{"compound": "a-Ge0.35Te0.3Se0.23S0.12", "method": "ML-r²SCAN+rVV10", "remark": "a learned potential made the glass", "gravimetric density [g/cm3]": 4.62}
{"compound": "amorphous silicon hafnium barium oxynitride (Si0.39Hf0.33Ba0.28O0.688N0.688)", "method": "ML-r²SCAN+rVV10", "remark": "a learned potential made the glass", "gravimetric density [g/cm3]": 5.90}
{"compound": "a-GaInSnOx (Ga:In:Sn = 51:28:21)", "method": "ML-r²SCAN+rVV10", "remark": "a learned potential made the glass", "gravimetric density [g/cm3]": 6.09}
{"compound": "a-Si0.77Ti0.17Na0.06O1.91", "method": "ML-r²SCAN+rVV10", "remark": "a learned potential made the glass", "gravimetric density [g/cm3]": 2.40}
{"compound": "a-Se0.61S0.3K0.09", "method": "ML-r²SCAN+rVV10", "remark": "a learned potential made the glass", "gravimetric density [g/cm3]": 3.60}
{"compound": "a-Si0.45B0.4P0.15O1.88", "method": "ML-r²SCAN+rVV10", "remark": "a learned potential made the glass", "gravimetric density [g/cm3]": 2.14}
{"compound": "amorphous Hf77Al23 oxynitride with 20% N", "method": "ML-r²SCAN+rVV10", "remark": "a learned potential made the glass", "gravimetric density [g/cm3]": 8.61}
{"compound": "a-Si0.46K0.35Al0.14B0.05O1.38", "method": "ML-r²SCAN+rVV10", "remark": "a learned potential made the glass", "gravimetric density [g/cm3]": 2.27}
{"compound": "amorphous Fe0.59B0.32Mo0.09 alloy", "method": "ML-DFT (r2SCAN)", "remark": "a learned potential made the glass", "gravimetric density [g/cm3]": 7.43}
{"compound": "amorphous silicon magnesium barium strontium oxynitride (Si0.5Mg0.25Ba0.14Sr0.11O0.6N0.6)", "method": "ML-r²SCAN+rVV10", "remark": "a learned potential made the glass", "gravimetric density [g/cm3]": 3.64}
{"compound": "a-Te0.42Au0.28Se0.24Sb0.06", "method": "ML-r²SCAN+rVV10", "remark": "a learned potential made the glass", "gravimetric density [g/cm3]": 7.61}
{"compound": "amorphous Sb38Ge20Se42", "method": "ML-r²SCAN+rVV10", "remark": "a learned potential made the glass", "gravimetric density [g/cm3]": 5.27}
{"compound": "a-Sn0.64Al0.2Si0.16O1.9", "method": "ML-r²SCAN+rVV10", "remark": "a learned potential made the glass", "gravimetric density [g/cm3]": 5.37}
{"compound": "amorphous La69Zr31 oxynitride with 30% N", "method": "ML-r²SCAN+rVV10", "remark": "a learned potential made the glass", "gravimetric density [g/cm3]": 5.95}
{"compound": "amorphous Sr31Se56S7Te6", "method": "ML-r²SCAN+rVV10", "remark": "a learned potential made the glass", "gravimetric density [g/cm3]": 4.64}
{"compound": "a-Si0.65Sr0.2Ta0.15O1.88", "method": "ML-r²SCAN+rVV10", "remark": "a learned potential made the glass", "gravimetric density [g/cm3]": 3.66}
{"compound": "a-Se0.52As0.42Ge0.06", "method": "ML-r²SCAN+rVV10", "remark": "a learned potential made the glass", "gravimetric density [g/cm3]": 4.40}
{"compound": "a-As0.71S0.21Si0.08", "method": "ML-r²SCAN+rVV10", "remark": "a learned potential made the glass", "gravimetric density [g/cm3]": 3.97}
{"compound": "amorphous SiO2–SnO2–Al2O3 (53 mol% SiO2, 38.9 mol% SnO2, 8.1 mol% Al2O3)", "method": "ML-r²SCAN+rVV10", "remark": "a learned potential made the glass", "gravimetric density [g/cm3]": 3.82}
{"compound": "amorphous SiO2–HfO2–La2O3 (57.6 mol% SiO2, 29.4 mol% HfO2, 13 mol% La2O3)", "method": "ML-r²SCAN+rVV10", "remark": "a learned potential made the glass", "gravimetric density [g/cm3]": 5.08}
{"compound": "amorphous Pd0.54Zr0.46 alloy", "method": "ML-DFT (r2SCAN)", "remark": "a learned potential made the glass", "gravimetric density [g/cm3]": 8.62}
{"compound": "a-Te0.34Zr0.3La0.22Hf0.14O1.89", "method": "ML-r²SCAN+rVV10", "remark": "a learned potential made the glass", "gravimetric density [g/cm3]": 6.04}
{"compound": "amorphous Si69Y18Al13 oxide", "method": "ML-r²SCAN+rVV10", "remark": "a learned potential made the glass", "gravimetric density [g/cm3]": 2.90}
{"compound": "a-Ta0.67B0.24Ga0.09O2.17", "method": "ML-r²SCAN+rVV10", "remark": "a learned potential made the glass", "gravimetric density [g/cm3]": 6.28}
{"compound": "amorphous Si74La20B6 oxide", "method": "ML-r²SCAN+rVV10", "remark": "a learned potential made the glass", "gravimetric density [g/cm3]": 3.18}
{"compound": "a-Sn0.67Ta0.25Si0.08O2.12", "method": "ML-r²SCAN+rVV10", "remark": "a learned potential made the glass", "gravimetric density [g/cm3]": 6.59}
{"compound": "a-Ge0.79Ga0.21O1.9", "method": "ML-r²SCAN+rVV10", "remark": "a learned potential made the glass", "gravimetric density [g/cm3]": 3.88}
{"compound": "amorphous Ti56Cr25Lu19 oxide", "method": "ML-r²SCAN+rVV10", "remark": "a learned potential made the glass", "gravimetric density [g/cm3]": 5.24}
{"compound": "a-Si0.51Al0.35B0.14O1.75", "method": "ML-r²SCAN+rVV10", "remark": "a learned potential made the glass", "gravimetric density [g/cm3]": 2.36}
{"compound": "a-Se0.52Hf0.41Ga0.07", "method": "ML-r²SCAN+rVV10", "remark": "a learned potential made the glass", "gravimetric density [g/cm3]": 9.24}
{"compound": "a-Sn0.75Ga0.21Zn0.04O1.86", "method": "ML-r²SCAN+rVV10", "remark": "a learned potential made the glass", "gravimetric density [g/cm3]": 6.36}
{"compound": "amorphous Al66Ta17Nb17", "method": "ML-DFT (r2SCAN)", "remark": "a learned potential made the glass", "gravimetric density [g/cm3]": 6.58}